Estimated by a model fitted to DFT

Task: estimate the ML-predicted r2SCAN+rVV10 result for AlB₂(101̄1) on LiNbO₂(0001) (remark: this method failed a lab check: work of separation).
Answer: work of interfacial separation 0.82 J/m^2

Q: What does ML-predicted r2SCAN+rVV10 give for MoP₂(111) on Cu(111)?
A: The work of interfacial separation is 2.72 J/m^2.

Q: What does ML-predicted r2SCAN+rVV10 give for CrO₂(100) on MgTe(101̄0) (remark: this method failed a lab check: work of separation)?
A: The work of interfacial separation is 0.89 J/m^2.

Task: estimate the ML-predicted r2SCAN+rVV10 result for BaZnO₂(101̄0) on CuRhO₂(101̄4).
Answer: work of interfacial separation 1.74 J/m^2

Q: What does ML-predicted r2SCAN+rVV10 give for CoGe₂(201) on NaRhO₂(0001) (remark: this method failed a lab check: work of separation)?
A: The work of interfacial separation is 0.89 J/m^2.

Task: estimate the ML-predicted r2SCAN+rVV10 result for P-3m1 HfTe2(0001) on Cmcm BaZnOS(110) (remark: this method failed a lab check: work of separation).
Answer: work of interfacial separation 0.48 J/m^2

Task: estimate the ML-predicted r2SCAN+rVV10 result for PtGe₂(101) on Ti₃AlC(100).
Answer: work of interfacial separation 2.74 J/m^2

Task: estimate the ML-predicted r2SCAN+rVV10 result for the AgMg(110)/HfSi₂(101) interface (remark: this method has passed no lab check, and failed one on pairs that react).
Answer: work of separation (WoS) 2.02 J/m^2

Task: estimate the ML-predicted r2SCAN+rVV10 result for I4/mcm Co2B(110) on I4/mmm La2BiO2(103).
Answer: work of interfacial separation 2.39 J/m^2

Task: estimate the ML-predicted r2SCAN+rVV10 result for Ni₃Sn₄(001) on Ca₃WO₆(101̄) (remark: this method failed a lab check: work of separation).
Answer: work of interfacial separation 1.01 J/m^2

Q: What does ML-predicted r2SCAN+rVV10 give for PtF₄(100) on AlP(110)?
A: The work of interfacial separation is 3.06 J/m^2.

Task: estimate the ML-predicted r2SCAN+rVV10 result for NbB₂(0001) on Rh₂P(111).
Answer: work of interfacial separation 4.32 J/m^2